Calculated results with some random noise added

Compound  System  Functional  Binding energy (positive if they attract) (Al_Si(-1) + vanadium_Si(-1) → Al_Si–vanadium_Si(-2)) [eV]
4H-carborundum  Si-site Al neighboring Si-site vanadium  approximate HSE06  -0.51